## non-crystalline Si24Se12S64
ML-r2SCAN+D3 results
remark: a learned potential made the glass
formation energy: -0.41 eV per atom